Machine-learning estimates for real and hypothetical materials (not calculations):

We ran ML-r2SCAN on the Al host with In solute at T = 500 K and found that its free energy change per solute atom on segregation from the bulk to grain boundaries is -0.51 eV.
We ran ML-r²SCAN+rVV10 with HSE06 band edges on Ag2F(01-11)/SrTiO3(100) (remark: this method failed a lab check) and found that its φ_Bn is 0.75 eV.
We ran ML-r²SCAN+U+rVV10 on C6H12O4S [P21] and found that its E_f is -0.45 eV per atom.
When Cu2Fe4Y [No. 58] is calculated with ML-PBEsol, the bulk modulus B is 140 GPa.
We ran ML-r2SCAN on the (151) GaMoB surface [No. 63] and found that its workfunction is 4.30 eV.
When the (10-11) Ga2Ti9Ge surface [No. 194] is calculated with ML-r2SCAN, the workfunction is 3.74 eV.
When Zn on S's site in ZnBeS2 [I-42d] is calculated with ML-HSE06 (remark: further charges may be stable), the (0/1−) defect level above the top of the valence band is 3.25 eV.
When YNi4B [P6/mmm] is calculated with ML-r2SCAN, the G is 83 GPa.
When the Ba_Sc defect in Sn2MgSc2BaO8 [No. 147] is calculated with ML-HSE06 (remark: further charges may be stable), the (1+/0) defect level above the top of the valence band is 0.53 eV.
We ran ML-r2SCAN on TaSb3O7 [C2221] and found that its ε(0) is 47.3.
We ran ML-r²SCAN+rVV10 on Sc2Ra2H8Se3S6 [No. 36] and found that its predicted band gap is 2.56 eV.
When a-Se60Sb21Ge19 is calculated with ML-r²SCAN+rVV10 (remark: a learned potential made the glass), the per-atom formation energy is -0.18 eV per atom.
When KBiF4 [I41/a] is calculated with ML-GW (G0W0 from r²SCAN), the predicted band gap is 7.86 eV.
When CrCaSr2O6 [No. 65] is calculated with ML-HSE06, the predicted band gap is 1.39 eV.
We ran ML-r²SCAN+rVV10 on Sn3CaSe4 [No. 63] and found that its CBM effective mass is 0.172 m0.
When MnSn2O6 [P42/mnm] (at 300 K) is calculated with ML-r²SCAN+U, the k_L (no isotope scattering) is 31.0 W/m·K.
When Au3Rh5NiCu4Hf3 [No. 25] is calculated with ML-r2SCAN, the predicted band gap is 0.00 eV.
When a neutral U vacancy in Rb3U2MnBi2O11 [P-1] (U-rich) is calculated with ML-r²SCAN+U, the ΔE_f is 10.41 eV.
We ran ML-r²SCAN+rVV10 on PuCoI6 [No. 148] and found that its E_f is -0.78 eV per atom.
We ran an ML model of a learned potential on a-Si0.83Sc0.17OxNy (N/(N+O) = 0.18) and found that its density (d) is 2.58 g cm⁻³.
We ran ML-r2SCAN on CrTlNaO4 [No. 11] and found that its hole effective mass is 2.22 m0.
When the (101) surface of Y6C2S [C2/m] is calculated with ML-r2SCAN, the surface energy σ is 0.96 J m-2.
When the (0001) Sc2CaSe3 surface [No. 164] is calculated with ML-r2SCAN, the workfunction is 3.25 eV.
When the (11-20) Th2SiC surface [No. 194] is calculated with ML-r2SCAN, the surface energy σ is 1.01 J m-2.